Surrogate-model predictions

{"compound": "hexagonal tungsten carbide (10-10)/rhombohedral molybdenum disulfide (0001)", "method": "estimated r2SCAN+rVV10", "remark": "this method failed a lab check: work of separation", "work of separation [J/m²]": 0.49}
{"compound": "hexagonal BaAg5 (0001)/monoclinic nickel phosphorus trisulfide (001)", "method": "estimated r2SCAN+rVV10", "remark": "this method failed a lab check: work of separation", "work of separation [J/m²]": 0.87}
{"compound": "cubic Ti3AlN (100)/tetragonal lanthanum copper oxysulfide (001)", "method": "estimated r2SCAN+rVV10", "remark": "this method failed a lab check: work of separation", "work of separation [J/m²]": 2.9}
{"compound": "orthorhombic strontium zirconate (001)/tetragonal lanthanum oxyfluoride (100)", "method": "estimated r2SCAN+rVV10", "work of separation [J/m²]": 1.43}
{"compound": "orthorhombic cesium sulfide (001)/cubic indium phosphide (100)", "method": "estimated r2SCAN+rVV10", "work of separation [J/m²]": 0.65}
{"compound": "cubic aluminum phosphide (100)/tetragonal bismuth oxybromide (001)", "method": "estimated r2SCAN+rVV10", "work of separation [J/m²]": 0.48}
{"compound": "cubic ruthenium aluminide (111)/cubic gold (111)", "method": "estimated r2SCAN+rVV10", "work of separation [J/m²]": 3.31}
{"compound": "tetragonal copper tungsten sulfide (001)/cubic rubidium chloride (100)", "method": "estimated r2SCAN+rVV10", "work of separation [J/m²]": 0.2}
{"compound": "monoclinic cobalt monogermanide (001)/hexagonal Mo2GaC (0001)", "method": "estimated r2SCAN+rVV10", "work of separation [J/m²]": 4.38}
{"compound": "monoclinic gadolinium niobate (010)/orthorhombic magnesium dititanate (001)", "method": "estimated r2SCAN+rVV10", "work of separation [J/m²]": 1.11}
{"compound": "hexagonal titanium aluminum carbide 312 (0001)/cubic K3OI (100)", "method": "estimated r2SCAN+rVV10", "remark": "this method failed a lab check: work of separation", "work of separation [J/m²]": 2.32}
{"compound": "I222 Ag2BaSnSe4(001) on Pbcn BiVO4(010)", "method": "estimated r2SCAN+rVV10", "work of separation [J/m²]": 0.46}
{"compound": "orthorhombic zirconium digermanide (001)/rhombohedral KPrO2 (10-14)", "method": "estimated r2SCAN+rVV10", "remark": "this method failed a lab check: work of separation", "work of separation [J/m²]": 0.95}
{"compound": "Pnma PdSi(101) on Pnma PtSi(011)", "method": "estimated r2SCAN+rVV10", "work of separation [J/m²]": 2.17}
{"compound": "P6/mmm LaGa2(0001) on Pm-3m MgPd(111)", "method": "estimated r2SCAN+rVV10", "work of separation [J/m²]": 2.94}
{"compound": "cubic NbIr3 (100)/rhombohedral indium fluoride (10-14)", "method": "estimated r2SCAN+rVV10", "remark": "this method failed a lab check: work of separation", "work of separation [J/m²]": 2.76}
{"compound": "P42/mnm IrO2(101) on Pbcn Mo2C(010)", "method": "estimated r2SCAN+rVV10", "work of separation [J/m²]": 4.2}
{"compound": "cubic PmPo (100)/cubic ScRh3 (111)", "method": "estimated r2SCAN+rVV10", "work of separation [J/m²]": 2.46}
{"compound": "cubic ZrIr3 (111)/cubic LaMg (110)", "method": "estimated r2SCAN+rVV10", "work of separation [J/m²]": 3.4}
{"compound": "P63mc BeO(10-10) on R-3m RbHoS2(11-20)", "method": "estimated r2SCAN+rVV10", "work of separation [J/m²]": 0.62}
{"compound": "orthorhombic divanadium carbide (111)/tetragonal iron platinum (101)", "method": "estimated r2SCAN+rVV10", "work of separation [J/m²]": 3.84}
{"compound": "cubic praseodymium dihydride (111)/monoclinic yttrium tantalate (010)", "method": "estimated r2SCAN+rVV10", "remark": "this method failed a lab check: work of separation", "work of separation [J/m²]": 1.12}
{"compound": "tetragonal hafnium oxide (100)/tetragonal bismuth oxybromide (001)", "method": "estimated r2SCAN+rVV10", "work of separation [J/m²]": 0.31}
{"compound": "tetragonal titanium hydride (112)/orthorhombic Ir2Si (010)", "method": "estimated r2SCAN+rVV10", "work of separation [J/m²]": 3.46}